Estimates, from a fitted model

ML-estimated Debye θ [K]
CeAg2Si (space group Fm-3m) is 215
YbNi11AgPt3 is 327
Os2RbCl6 is 152
WC2O5 is 227
EuBPt is 233
Ba0.0368Cr2Fe0.8832S4 is 374
Au0.2Si0.8Te2 is 160
Mg2N4Na3Nb is 501
Pt3Pd2Cu2AlSc is 298
ZnFe6Sb6 is 315
Mo2Cu10Gd is 309
Ga2EuSi2 is 320
Ru2Nd2S7 is 338
Ba2Nb is 115
Ni5Sr2P4 is 328
InTi3Sr9Se3N4 is 274
Co6Dy3Si2 (space group Im-3m) is 350
In9Rh4Mn11 is 273
FeTe4Rh2 is 216
Ru2Na4OCl10 is 200
AlCo3 is 418
TaFe1.23Se0.3Te2.7 is 183
Sr2Al15S15 is 364
InRbTe2 is 141
CoNb2 is 347
Nd2Gd3Si4Rh4 is 248
InSiSe3 (space group P-31m) is 199
La2Cl3 is 213
Ti6NiAs2 is 446
Co2Nb3 is 369
Ca0.4Ba0.6Cu1.86P2 is 310
Na2Si2Mn2O (space group I4/mmm) is 356